Q: What does ML-r2SCAN+rVV10 with HSE06 band edges give for Cl on S's site in MgHgCd2S4 (space group I-42m) (in the growth that favours it most) (remark: further charges may be stable)?
A: The defect formation energy at mid-gap is 0.26 eV.

Q: What does ML-r2SCAN with HSE06 band edges give for a vacancy on the calcium sublattice (V_Ca) in trigonal Al3Ca3Ge2SbO14 (space group P321) (optimal growth conditions for forming the defect) (remark: further charges may be stable)?
A: The defect formation energy at mid-gap is 2.31 eV.